Machine-learning estimates, not calculations

Task: estimate the ML-estimated HSE06 result for the Sn_Ga-W_Ga pair in β-Ga2O3 (C2/m) (remark: shallow levels aren't counted).
Answer: distance of the +2/+1 level below the conduction band 0.95 eV